Read every value below as a machine-learned estimate of what the stated method would give, not as a calculation or measurement. Some random noise has been added.

In this work, the complex binding energy (sum of the two neutral formation energies minus that of the neutral pair) for the 1NN complex of a substitutional Mo atom with Ge occupying one Si site in Si (Fd-3m) at the estimated HSE06 level is -0.1 eV.
The table lists the estimated HSE06 neutral-state binding energy for the Ba-on-Si substitution paired with the As-on-Si substitution at nearest-neighbour distance in SiGe, ordered as zinc blende (the real alloy is random) as 1.2 eV.
If you need the neutral complex binding energy for an extra Pd atom between lattice sites immediately neighbouring the Ge vacancy in SiGe, ordered as zinc blende (the real alloy is random), estimated HSE06 gives 3.06 eV.
For reference, the estimated HSE06 binding energy (drop in energy from two distant neutral defects to one neutral pair) for a pair of adjacent defects in silicon comprising a single Sc interstitial and Mn substituting for Si is about 2.3 eV.
Entry for Ni substituting for Si next to Pt substituting for Si in silicon: estimated HSE06 binding energy (energy released when two neutral defects form a neutral pair) = 0.38 eV.
With estimated HSE06, the binding energy (separated minus paired, all defects neutral) for the nearest-neighbour configuration of Sr at a site normally held by Si and interstitial Hf in SiGe (F-43m) is 2.8 eV.
For the binding energy (cost of moving the two defects far apart, all species neutral) of a pair of adjacent defects in germanium comprising an interstitial Ni atom and substitutional Li on the Ge site, estimated HSE06 yields 2.8 eV.
For the binding energy (neutral pair relative to its separate neutral parts, positive if bound) of substitutional Mn on the Si site paired with S at a site normally held by Si at nearest-neighbour distance in Si (Fd-3m), estimated HSE06 yields 2.4 eV.
We consider a single Fe atom replacing Ge as a nearest neighbour of the Sr_Ge substitutional defect in Ge, for which the estimated HSE06 neutral binding energy (referenced to the two isolated neutral defects, positive if pairing is favoured) is 1.4 eV.
Estimated HSE06 | an interstitial Ag atom in the first coordination shell of an extra Hf atom between lattice sites in silicon | association energy (energy released on pairing, with all species neutral) | 0.9 eV
Q: What is the estimated HSE06 pair binding energy (neutral charge states, negative if unbound) for the Hf interstitial in the first coordination shell of an interstitial Cl atom in Ge (Fd-3m)? A: about 0.9 eV.
